# A fitted model's guesses (not calculations)

Compound, Space group, Case, Theory, Remark, Result
ordered Mg0.5Hg0.5Te0.75Se0.25, "C2, monoclinic", selenium-site vacancy, ML-r²SCAN+rVV10 with HSE06 band edges, further charges may be stable, (0/-) level relative to the valence band maximum 1.50 eV
ZrGa/InAlAs2(001) contact, -, -, ML-r²SCAN with HSE06 band edges, this method failed a lab check, Ec − EF at the interface 0.47 eV
amorphous Al61Ti33Hf6 oxide, -, -, ML-r²SCAN+rVV10, a learned potential made the glass, Young's modulus 149 GPa
amorphous Si0.87Mg0.13O0.974N0.597, -, -, ML-HSE, a learned potential made the glass, predicted band gap Eg including band-tail states 4.47 eV
Sr2SiB2O7, "P-42_1m, tetragonal", -, ML-r²SCAN+rVV10, -, E_form -3.10 eV atom⁻¹
PtZnMgO4, "P4_122, tetragonal", -, ML-r²SCAN+U and HSE06, -, ion-clamped dielectric constant 4.48
(112)-oriented MoCd9Cr2O18 surface, "P2_1/c, monoclinic", -, ML-r²SCAN+rVV10, -, ionization energy 6.33 eV
bilayer Ta2MoS6, -, -, ML-r²SCAN+rVV10, this method failed a lab check, work of adhesion 0.368 J m-2
a-HfO2 with a LuZr overlayer, -, -, ML-r²SCAN, a learned potential made the glass; this method failed a lab check, gate electrode EWF 3.34 eV
InP, F-43m, Fe on In's site, ML-DD-RSH-CAM, further charges may be stable, (0/-) level relative to the valence band maximum 0.73 eV
Y6NiTe2, P-62m, -, ML-r²SCAN+rVV10, -, E_form -0.80 eV atom⁻¹
amorphous Bi52Zn34Si14 oxide, -, -, ML-r²SCAN+rVV10, a learned potential made the glass, ρ 7.17 g/cm3
AlMg2AgTe4, "I-42m, tetragonal", interstitial copper atom, "an ML model of the study of a defect (r²SCAN+rVV10, against HSE06's band edges)", further charges may be stable, ΔHf of the defect at EF = E_VBM + Eg/2 in its most favorable growth limit 1.31 eV
I41/a CaZnF4(001) on Fm-3m CaF2(110), -, -, ML-r²SCAN+rVV10 with HSE06 band edges, -, hole barrier from CaZnF4 into CaF2 0.00 eV
Mg2Te3O8, C2/c, "(001) surface, from the bulk band edges", ML-r²SCAN+U, -, ionization energy 6.08 eV
Ni3TiNb2, "R-3m, rhombohedral", -, ML-r²SCAN, -, plasma frequency 3.34 eV